A machine-learned model estimated all of the following values to approximate the stated functional; they are not calculations or measurements. Some random noise has been added.

This section concerns a complex of one vacancy and three Sb and one S on adjoining lattice sites in α-Ge, whose vacancy-dopant cluster binding energy (amount by which the neutral cluster lies below all its isolated neutral parts) in surrogate hybrid DFT (HSE06) is 6.55 eV.
Surrogate hybrid DFT (HSE06) complex binding energy (neutral pair from neutral constituents, energy cost of separating the pair) for a substitutional niobium dopant next to a substitutional platinum dopant in diamond cubic silicon (No. 227): 1.54 eV.
The surrogate hybrid DFT (HSE06) number for the binding energy E_b (> 0 is attractive) for neutral defects of a complex of a Re atom occupying a Ge lattice site and the S interstitial in zincblende Si0.5Ge0.5 (alloy with ordered site occupancy) is about 0.8 eV.
Our surrogate hybrid DFT (HSE06) estimate of the attachment energy (one extra neutral interstitial joining a neutral cluster, positive if bound) for diamond-cubic Ge (Fd-3m) containing B at an interstitial site attached to a vacancy with one B on neighbouring lattice sites is 5.7 eV.
For reference, the surrogate hybrid DFT (HSE06) binding energy (positive if they attract) (between neutral defects) for the nitrogen–copper complex (N$_{\mathrm{i}}$–Cu$_{\mathrm{i}}$) in Si is 2.03 eV.
The pairing energy (neutral defects, > 0 is attractive) that surrogate hybrid DFT (HSE06) assigns to Au on Ge's site next to interstitial Ru in zinc-blende SiGe (F-43m, an ordered alloy) is 1.4 eV.
For the complex formed by a substitutional lanthanum atom and boron in an interstitial position (La_{Ge}–B_{i}) in Ge, the binding energy of the complex (neutral defects, energy released on pairing) at the surrogate hybrid DFT (HSE06) level of theory is 2.7 eV.
As for S_Si–Te_Si in Si, the binding energy Eb (neutral pair from neutral constituents, energy released on pairing) with surrogate hybrid DFT (HSE06) comes out at about 2.3 eV.
Surrogate hybrid DFT (HSE06) predicts the interstitial-to-cluster binding energy for the C_i defect held at a single BeV defect in Si (remark: all defects neutral) to be about 5.6 eV.
In the surrogate hybrid DFT (HSE06) description of the Ba-Mo pair (Ba_Ge–Moᵢ) in Ge, the complex binding energy for neutral pair from neutral constituents (positive = bound) is about 1.9 eV.
Evaluating the total cluster binding energy for a vacant site bordered by three Te and one As in substitutional positions in diamond cubic Si (Fd-3m) (remark: all defects neutral) with surrogate hybrid DFT (HSE06) gives about 10.21 eV.
The overall cluster binding energy (all species neutral, positive when more stable than the fully separated parts) for the Si4V complex in diamond-cubic Ge, according to surrogate hybrid DFT (HSE06), is 0.13 eV.
Based on surrogate hybrid DFT (HSE06), the incremental interstitial binding energy for the dopant-decorated vacancy Al3V in diamond cubic elemental silicon (No. 227) with the Hf_i defect attached (remark: all defects neutral) is estimated at 2.0 eV.
For a complex of substitutional Mo and an interstitial Mn atom in diamond-cubic Ge, we find the surrogate hybrid DFT (HSE06) pair binding energy for neutral pair from neutral constituents (isolated defects minus complex) to be 2.4 eV.
Within the surrogate hybrid DFT (HSE06) approximation, the sequential binding energy (energy with which the preformed neutral cluster holds one further neutral interstitial) for Mn at an interstitial site trapped by the SV cluster in germanium takes the value 3.1 eV.
We report the surrogate hybrid DFT (HSE06) binding energy of the complex (energy cost of separating the pair) for neutral defects for the Feᵢ–Sb_Si center in Si as 0.1 eV.
